crystal; space group; case; method; remark; result
Ca3In2Si3O12; Ia-3d; F on O's site, in the growth that favours it most; ML-r2SCAN with HSE06 band edges; further charges may be stable; formation energy (E_F = E_g/2) 0.36 eV
Sn2PtFeTa2; I-42d; niobium replacing tin (Nb_Sn), optimal growth conditions for forming the defect; ML-r2SCAN with HSE06 band edges; further charges may be stable; formation energy (E_F = E_g/2) 2.35 eV
GaS; P-6m2; oxygen replacing sulfur (O_S), optimal growth conditions for forming the defect; ML-r2SCAN+rVV10 with HSE06 band edges; further charges may be stable; formation energy (E_F = E_g/2) 0.70 eV
Ni3P2Se4S4; P-3m1; Se vacancy, in the growth that favours it most; ML-r2SCAN with HSE06 band edges; further charges may be stable; formation energy (E_F = E_g/2) 1.07 eV
Ga2ZnTe4; I-4; hydrogen at an interstitial site (H_i), optimal growth conditions for forming the defect; ML-r2SCAN+rVV10 with HSE06 band edges; further charges may be stable; formation energy (E_F = E_g/2) 1.84 eV
Mg2Sn3O8; P63mc; interstitial H; an ML model of the study of a defect (r2SCAN, against HSE06's band edges); further charges may be stable; energy of formation of the defect with the Fermi energy at the gap centre, in the growth limit that favours it -0.55 eV
NbGaBa2O6; Fm-3m; ruthenium at an interstitial site (Ru_i); an ML model of the study of a defect (r2SCAN, against HSE06's band edges); further charges may be stable; energy of formation of the defect with the Fermi energy at the gap centre, in the growth limit that favours it 6.03 eV
Ba8Ca8CdHg7P16; Cmc21; interstitial Ca, in the growth that favours it most; ML-r2SCAN with HSE06 band edges; further charges may be stable; formation energy (E_F = E_g/2) 2.14 eV
ordered GeSe0.75S0.25; P-1; nitrogen replacing selenium (N_Se), optimal growth conditions for forming the defect; ML-r2SCAN+rVV10 with HSE06 band edges; further charges may be stable; formation energy (E_F = E_g/2) 1.73 eV
ErKO2; R-3m; potassium antisite on the erbium site (K_Er), optimal growth conditions for forming the defect; ML-r2SCAN with HSE06 band edges; further charges may be stable; formation energy (E_F = E_g/2) -0.37 eV
LiP2; P2_1/c; manganese replacing phosphorus (Mn_P), optimal growth conditions for forming the defect; ML-r2SCAN+rVV10 with HSE06 band edges; further charges may be stable; formation energy (E_F = E_g/2) 2.19 eV
MgCaSrP2; Cmc2_1; lead replacing calcium (Pb_Ca); an ML model of the study of a defect (r2SCAN+rVV10, against HSE06's band edges); further charges may be stable; energy of formation of the defect with the Fermi energy at the gap centre, in the growth limit that favours it 0.75 eV
BiAgSCl2; Cmcm; manganese replacing bismuth (Mn_Bi), optimal growth conditions for forming the defect; ML-r2SCAN with HSE06 band edges; further charges may be stable; formation energy (E_F = E_g/2) 0.51 eV
CsSeF·3H2O; P21/c; interstitial F, in the growth that favours it most; ML-r2SCAN+rVV10 with HSE06 band edges; further charges may be stable; formation energy (E_F = E_g/2) 0.60 eV
TiGeF6; R-3; germanium antisite on the fluorine site (Ge_F), optimal growth conditions for forming the defect; ML-r2SCAN with HSE06 band edges; further charges may be stable; formation energy (E_F = E_g/2) 2.08 eV
AlMg2AgSe4; I-42m; strontium replacing silver (Sr_Ag), optimal growth conditions for forming the defect; ML-r2SCAN+rVV10 with HSE06 band edges; further charges may be stable; formation energy (E_F = E_g/2) 1.62 eV